Neural-network predictions

We ran ML-r2SCAN+U on CoZnCa3O6 (space group R-3c) and found that its formation energy per atom is -2.4 eV/atom.
When TaUCa2Se4O16 (space group P-1) is calculated with ML-DFT-HSE06, the estimated band gap is 3.6 eV.
When Pm-3m FeNi3(110) on Pmc21 AlInN2(010) [wurtzite (10-10)] is calculated with ML-r2SCAN+rVV10 with HSE06 band edges (remark: this method failed a lab check), the Schottky barrier Φn is 0.7 eV.
We ran ML-DFT-HSE06 on a-Si0.52Al0.38Y0.1O1.61N0.1 (remark: a learned potential made the glass) and found that its estimated band gap Eg including band-tail states is 5.1 eV.
We ran ML-DFT-r2SCAN on a neutral Ga-site vacancy (V_{Ga}) in GaCu4 (space group I4/m) (gallium-rich environment) and found that its formation energy is 1.6 eV.
We ran ML-r2SCAN+rVV10 on the (100) surface of InVTe2O8 (space group P21/c) and found that its ionization energy is 7.6 eV.
We ran ML-DFT-HSE06 on Li4Ag19InBr24 (space group P3m1) and found that its estimated band gap is 2.0 eV.
When RhNi2MgB (space group P4/mmm) is calculated with ML-DFT-r2SCAN, the formation energy per atom is -0.4 eV/atom.
When a (10-2) slab of Ag3Ta2SbF18 (space group P1) is calculated with ML-DFT-r2SCAN, the ionization energy is 7.7 eV.
When AlZn3NaSe5 (space group P2_12_12_1) is calculated with ML-r2SCAN+rVV10, the bulk modulus B is 53 GPa.
We ran ML-DFT-r2SCAN on Ga4MgLa3AcCl4O11 (space group C2/m) and found that its static dielectric constant is 20.
When Sn vacancy diffusion in SnAl4Ta2Ca4O16 (space group P2/c) (ion charge: 2, path: the easiest) is calculated with ML-HSE06 on a learned potential's paths, the migration barrier is 2.0 eV.
When CaSiTeO6 (space group P312) is calculated with ML-DFT-r2SCAN, the optical dielectric constant is 3.2.
We ran ML-DFT-r2SCAN on PbCu2Tb2 (space group Pmmn) and found that its intraband plasma frequency is 3.0 eV.
We ran ML-r2SCAN+U on AlMo7O12 (space group R-3) (remark: without LO-TO splitting) and found that its highest optical phonon frequency at Γ is 704 cm^-1.
We ran ML-r2SCAN+rVV10 with HSE06 band edges on Fe(110) on top of BeAl2O4(101) and found that its Schottky barrier Φn is 4.3 eV.